Formula	Method	Remark	φBn [eV]
cubic Al(100)/orthorhombic SrTa2O6(100) interface	ML-r²SCAN+rVV10 with HSE06 band edges	this method failed a lab check	0.10
P63/mmc RhTe(10-10) on I-42d CuAlS2(110)	ML-r²SCAN+rVV10 with HSE06 band edges	this method failed a lab check	1.95
Pm-3m RuAl(100) on R-3m La2GeI2(0001)	ML-r²SCAN+rVV10 with HSE06 band edges	this method failed a lab check	-0.05
tetragonal Pt2Si(101)/rhombohedral Al2O3(0001) interface	ML-r²SCAN+rVV10 with HSE06 band edges	this method failed a lab check	5.22
cubic VH2(111)/cubic Ag2O(110) interface	ML-r²SCAN+rVV10 with HSE06 band edges	this method failed a lab check	0.23
hexagonal NiAs(10-10)/orthorhombic SrZnO2(001) interface	ML-r²SCAN+rVV10 with HSE06 band edges	this method failed a lab check	0.85
P6/mmm NbAu2(11-20) on Pnma SrSnO3(010)	ML-r²SCAN+rVV10 with HSE06 band edges	this method failed a lab check	0.55
I4/mmm ZrAl3(101) on Fddd BaAu2P4(001)	ML-r²SCAN+rVV10 with HSE06 band edges	this method failed a lab check	0.32
hexagonal LaGa2(10-12)/trigonal GeO2(10-11) interface	ML-r²SCAN+rVV10 with HSE06 band edges	this method failed a lab check	0.26
hexagonal WN(10-12)/Ag2CdAlS4(001) [I-42m] interface	ML-r²SCAN+rVV10 with HSE06 band edges	this method failed a lab check	0.37
cubic Sc3InN(100)/tetragonal Cu2CdGeTe4(001) interface	ML-r²SCAN+rVV10 with HSE06 band edges	this method failed a lab check	0.35
cubic Pd(110)/cubic Ag2MoO4(110) interface	ML-r²SCAN+rVV10 with HSE06 band edges	this method failed a lab check	2.00